ML estimates for real and hypothetical materials (not simulated directly):

ML-DD-RSH-CAM predicts that a lithium-for-calcium substitution (LiCa) in Ca3N4Np (space group No. 139) (remark: further charges may be stable) has a (0/1−) CTL above the VBM of 0.70 eV. ML-HSE predicts that an iron-for-zinc substitution (FeZn) in As2K4Zn (space group No. 166) (remark: further charges may be stable) has a (0/1−) CTL above the VBM of 1.58 eV. ML-r2SCAN with HSE06 band edges predicts that a potassium-for-barium substitution (KBa) in BaO6PdTe (space group No. 149) (remark: further charges may be stable) has a (0/1−) CTL above the VBM of 0.72 eV. ML-r2SCAN with HSE06 band edges predicts that a nitrogen self-interstitial (N_i) in HN4SiY3 (space group No. 140) (remark: further charges may be stable) has a (0/1−) CTL above the VBM of 1.43 eV. ML-r2SCAN with HSE06 band edges predicts that a copper vacancy (VCu) in CuIO2Sr2 (space group No. 166) (remark: further charges may be stable) has a (0/1−) CTL above the VBM of 1.19 eV. ML-r2SCAN with HSE06 band edges gives sulfur on the cobalt site (SCo) in AgCoS2 (space group No. 166) (remark: further charges may be stable) a (0/1−) CTL above the VBM of 1.20 eV. ML-HSE predicts that P on Sn's site in Sn2Se3S (space group Cm) (remark: further charges may be stable) has a (0/1−) CTL above the VBM of 1.26 eV. ML-r2SCAN with HSE06 band edges gives Zr vacancy in Sc2Zr2O7 (space group C2/m) (remark: further charges may be stable) a (0/1−) CTL above the VBM of 2.20 eV. ML-HSE gives a hydrogen interstitial (H_i) in lead(II) titanate (space group No. 99) (remark: further charges may be stable) a (0/1−) CTL above the VBM of 3.08 eV. ML-HSE gives a tin-for-indium substitution (SnIn) in AgCuGaInTe4 (space group No. 82) (remark: further charges may be stable) a (0/1−) CTL above the VBM of 1.02 eV. ML-HSE predicts that a carbon-for-selenium substitution (CSe) in MgSe2 (space group No. 205) (remark: further charges may be stable) has a (0/1−) CTL above the VBM of 1.34 eV. ML-r2SCAN+rVV10 with HSE06 band edges gives Li on Y's site in YLiTe2 (space group P-421m) (remark: further charges may be stable) a (0/1−) CTL above the VBM of 0.11 eV. ML-HSE gives N on O's site in Ag2O(SeO3)2 (space group Pba2) (remark: further charges may be stable) a (0/1−) CTL above the VBM of 1.43 eV. ML-HSE gives an indium-for-tin substitution (InSn) in kesterite-type copper zinc tin sulphide (remark: further charges may be stable) a (0/1−) CTL above the VBM of 0.05 eV. ML-HSE predicts that a chromium vacancy (VCr) in CrS4ScZn (space group No. 74) (remark: further charges may be stable) has a (0/1−) CTL above the VBM of 0.82 eV. ML-HSE predicts that a magnesium-for-polonium substitution (MgPo) in CdCu2PoSe2Te2 (space group No. 5) (remark: further charges may be stable) has a (0/1−) CTL above the VBM of 0.19 eV. ML-HSE predicts that a nitrogen-for-oxygen substitution (NO) in C14H22O4 (space group No. 4) (remark: further charges may be stable) has a (0/1−) CTL above the VBM of 3.07 eV. ML-r2SCAN with HSE06 band edges gives a zirconium-for-aluminum substitution (ZrAl) in hexagonal tungsten bronze-type aluminium trifluoride (remark: further charges may be stable) a (0/1−) CTL above the VBM of 9.25 eV. ML-DD-RSH-CAM gives a carbon-for-antimony substitution (CSb) in KSb (space group No. 14) (remark: further charges may be stable) a (0/1−) CTL above the VBM of 1.32 eV. ML-r2SCAN with HSE06 band edges gives a copper-for-magnesium substitution (CuMg) in magnesium carbodiimide (space group No. 194) (remark: further charges may be stable) a (0/1−) CTL above the VBM of 2.39 eV. ML-r2SCAN with HSE06 band edges predicts that an aluminum-for-germanium substitution (AlGe) in CuGePS (space group No. 160) (remark: further charges may be stable) has a (0/1−) CTL above the VBM of 0.05 eV. ML-HSE predicts that a sulfur-for-phosphorus substitution (SP) in Al2GaP3 (space group No. 9) (remark: further charges may be stable) has a (0/1−) CTL above the VBM of 2.40 eV. ML-r2SCAN with HSE06 band edges gives interstitial O in BaBi4TeOsO13 (space group P4/m) (remark: further charges may be stable) a (0/1−) CTL above the VBM of 0.72 eV. ML-r2SCAN+rVV10 with HSE06 band edges gives an arsenic-for-sulfur substitution (AsS) in SSeSi (space group No. 14) (remark: further charges may be stable) a (0/1−) CTL above the VBM of 1.97 eV.